Properties predicted by machine learning for real and hypothetical materials (not calculations):

## Fe(110) contact to MoSSe monolayer (S side down)
ML-r2SCAN+rVV10 results
unrelaxed work of separation: 1.65 J/m²

## NiSi2(111) contact to PtTe2 monolayer
ML-r2SCAN+rVV10 results
unrelaxed work of separation: 0.76 J/m²